Estimated by a model fitted to DFT

At the ML-estimated r²SCAN+rVV10 level, Pm-3m Ti3AlC(111) on P-6m2 TaN(10-11) shows a work of separation per unit area of 4.26 J/m².
At the ML-estimated r²SCAN+rVV10 level, a tetragonal V8N (100)/orthorhombic PtSi (100) junction shows a work of separation per unit area of 4.51 J/m².
According to ML-estimated r²SCAN+rVV10, a body-centered cubic W (100)/α-V3S (100) junction has a work of separation per unit area of 5.3 J/m².
At the ML-estimated r²SCAN+rVV10 level, a cubic Nb3Sn (110)/orthorhombic Zr3AlN (010) junction shows a work of separation per unit area of 4.28 J/m².
According to ML-estimated r²SCAN+rVV10, a cubic GeTe (100)/triclinic In4Sn3O12 (001) junction has a work of separation per unit area of 0.98 J/m².
According to ML-estimated r²SCAN+rVV10, a body-centered cubic Mo (111)/orthorhombic NiGe (101) junction has a work of separation per unit area of 3.85 J/m².
According to ML-estimated r²SCAN+rVV10, a cubic ZnS (100)/orthorhombic CaTiO3 (010) junction has a work of separation per unit area of 1.24 J/m².
According to ML-estimated r²SCAN+rVV10, an orthorhombic P (010)/cubic NaCl (110) junction has a work of separation per unit area of 0.25 J/m².
At the ML-estimated r²SCAN+rVV10 level, a rhombohedral KLuS2 (0001)/tetragonal La2Pd2O5 (100) junction shows a work of separation per unit area of 0.69 J/m².
According to ML-estimated r²SCAN+rVV10, a 3C-Ag (100)/fcc Cu (100) junction has a work of separation per unit area of 2.77 J/m².
At the ML-estimated r²SCAN+rVV10 level, P63/mmc BN(0001) on R-3 ZnGeO3(0001) shows a work of separation per unit area of 0.53 J/m².
At the ML-estimated r²SCAN+rVV10 level, a hexagonal Zn (0001)/face-centered cubic Pd (110) junction shows a work of separation per unit area of 3.94 J/m².
At the ML-estimated r²SCAN+rVV10 level, Pm-3m TbZn(100) on P4/nmm CaHBr(001) (remark: this method failed a lab check: work of separation) shows a work of separation per unit area of 0.5 J/m².
At the ML-estimated r²SCAN+rVV10 level, a hexagonal LaZn5 (10-10)/tetragonal PbClF (001) junction (remark: this method failed a lab check: work of separation) shows a work of separation per unit area of 0.68 J/m².
At the ML-estimated r²SCAN+rVV10 level, a hexagonal Be (10-11)/tetragonal Nb3B2 (111) junction shows a work of separation per unit area of 4.25 J/m².
At the ML-estimated r²SCAN+rVV10 level, Cmcm NbB(111) on Cmc21 BaZnF4(010) (remark: this method failed a lab check: work of separation) shows a work of separation per unit area of 1 J/m².
At the ML-estimated r²SCAN+rVV10 level, Im-3m Ir3Ge7(110) on F-43m BN(110) (remark: this method failed a lab check: work of separation) shows a work of separation per unit area of 1.08 J/m².
At the ML-estimated r²SCAN+rVV10 level, Pb (111) deposited on rhombohedral perovskite-structured LaAlO3 (10−14) (remark: this method failed a lab check: a work of adhesion's change between two substrates) shows an interface separation energy of 0.5 J/m².
According to ML-estimated r²SCAN+rVV10, a hexagonal WSe2 (0001)/rhombohedral LiCoO2 (10-14) junction has a work of separation per unit area of 0.52 J/m².
According to ML-estimated r²SCAN+rVV10, a ζ-Fe2N-type V2C (010)/orthorhombic Ni3B (001) junction has a work of separation per unit area of 5.48 J/m².
At the ML-estimated r²SCAN+rVV10 level, an orthorhombic YGe (001)/monoclinic ZrSe3 (001) junction (remark: this method failed a lab check: work of separation) shows a work of separation per unit area of 1.17 J/m².
According to ML-estimated r²SCAN+rVV10, a rhombohedral RbLuSe2 (0001)/trigonal SrMg2N2 (0001) junction has a work of separation per unit area of 0.19 J/m².
At the ML-estimated r²SCAN+rVV10 level, a TiSi2 (010) [Cmcm]/tetragonal Bi2O2Se (101) junction (remark: this method failed a lab check: work of separation) shows a work of separation per unit area of 1.86 J/m².
According to ML-estimated r²SCAN+rVV10, I-42d MgSiAs2(001) on Fd-3m Co3O4(100) has a work of separation per unit area of 3.72 J/m².
According to ML-estimated r²SCAN+rVV10, an antifluorite Ir2P (111)/orthorhombic Pb3O4 (100) junction (remark: this method failed a lab check: work of separation) has a work of separation per unit area of 1.37 J/m².
At the ML-estimated r²SCAN+rVV10 level, a fcc Cu (111)/trigonal HfS2 (0001) junction (remark: this method failed a lab check: work of separation) shows a work of separation per unit area of 0.73 J/m².
At the ML-estimated r²SCAN+rVV10 level, a rhombohedral Bi2Te2S (0001)/trigonal SrGeTeO6 (11-22) junction shows a work of separation per unit area of 0.29 J/m².
According to ML-estimated r²SCAN+rVV10, Fm-3m Co(111) on R-3 MgTiO3(0001) (remark: this method failed a lab check: work of separation) has a work of separation per unit area of 0.82 J/m².
According to ML-estimated r²SCAN+rVV10, a cubic Nb3Sn (111)/B32 LiGa (111) junction has a work of separation per unit area of 2.58 J/m².
According to ML-estimated r²SCAN+rVV10, a tetragonal PrOCl (001)/ilmenite-type CaSnO3 (01-12) junction has a work of separation per unit area of 0.8 J/m².
At the ML-estimated r²SCAN+rVV10 level, a hexagonal MnAs (10-10)/orthorhombic ZrSi (010) junction shows a work of separation per unit area of 1.76 J/m².
At the ML-estimated r²SCAN+rVV10 level, P4/mmm CuAu(110) on Im-3m Nb(110) shows a work of separation per unit area of 4.01 J/m².